Neither calculated nor measured, every value below is a machine-learned model's estimate of what the named method would find. Some random noise has been added.

Estimated HSE06 hybrid DFT puts the association energy (neutral pair from neutral constituents, positive if bound) for Ni on Si's site next to interstitial Co in zinc-blende SiGe (F-43m, an ordered alloy) at 1.3 eV.
What does estimated HSE06 hybrid DFT give for the Eb for neutral defects (positive = bound) of a nearest-neighbor Y_{Ge}–Cr_{Ge} pair in zinc-blende SiGe (an ordered alloy)? 0.9 eV.
Note that the estimated HSE06 hybrid DFT binding energy (> 0 is attractive) for neutral pair from neutral constituents for the Sr–O complex (Sr_Si–O_Si) in Si-I is 3.8 eV.
Entry for TaSi2 on Ge (110) with gallium on the Ge sublattice at the interface (remark: an idealized interface): estimated r2SCAN meta-GGA dopant segregation energy (positive if the dopant prefers the semiconductor interior to every interface site) = 0.0 eV.
For a defect pair of Mn in an interstitial position and Zr in an interstitial position in diamond cubic Si (Fd3̄m), the estimated HSE06 hybrid DFT binding energy Eb (neutral defects, positive = bound) is 1.1 eV.
Property: interfacial work of separation (both surfaces relaxed, impurity retained by the one that binds it more strongly); system: Pd (111) deposited over a sheet density of 1.1e15 sulfur atoms per cm² on RuO2 (110) (remark: this method has passed no lab check, and failed one on pairs that react); estimated r²SCAN+rVV10 value: 0.9 J/m².
Turning to an extra ruthenium atom between lattice sites attached to the dopant-decorated vacancy Zn4V in diamond-cubic Ge (Fd-3m), the estimated HSE06 hybrid DFT capture energy (drop in energy on adding one neutral interstitial to the neutral cluster) amounts to 1.9 eV.
Question: For a pair made of Sr on the B site and interstitial Co in BN (F-43m, no. 216), what is the binding energy for neutral pair from neutral constituents (> 0 is attractive) in estimated HSE06 hybrid DFT? Answer: about 5.3 eV.
The estimated HSE06 hybrid DFT number for the pair binding energy (> 0 is attractive) for neutral defects of the vacancy–Ag complex (V_{In}–Agᵢ) in bixbyite In₂O₃ (Ia-3) is 5.9 eV.
Here the segregation energy (energy change on moving the dopant from inside the semiconductor to its most stable interface site) for interstitial molybdenum at the interface of Ge (111) with an overlayer of Gd5Si3 (remark: an idealized interface) is given by estimated r2SCAN meta-GGA as -5.1 eV.
The estimated HSE06 hybrid DFT result for the binding energy of the complex (> 0 is attractive) for neutral pair from neutral constituents of the C–Mg complex (C$_\text{Ge}$–Mg$_\text{Ge}$) in Ge is about 1.3 eV.
The table lists the estimated HSE06 hybrid DFT vacancy-dopant cluster binding energy (amount by which the neutral cluster lies below all its isolated neutral parts) for the dopant-decorated vacancy Be3SnV in α-germanium as about 2.73 eV.
Based on estimated HSE06 hybrid DFT, the binding energy of the complex (energy cost of separating the pair) for neutral pair from neutral constituents for Bi on Al's site next to In on Al's site in wurtzite AlN is estimated at 1.1 eV.
Estimated HSE06 hybrid DFT predicts the binding energy (drop in energy from two distant neutral defects to one neutral pair) for the magnesium-on-W substitution adjacent to one scandium atom in place of a host W atom in WSe2 monolayer to be 0.8 eV.
For reference, the estimated r²SCAN+rVV10 impurity-modified work of separation for an overlayer of Cu (111) on Zr-terminated ZrB2 (0001) with 8.2e14 magnesium atoms per square centimetre at the buried interface (remark: this method has passed no lab check, and failed one on pairs that react) is 2.7 J/m².
The estimated HSE06 hybrid DFT value of the association energy (> 0 is attractive) for neutral defects for the (Pt_Ge–Sn_Ge) defect complex in α-germanium is -0.01 eV.
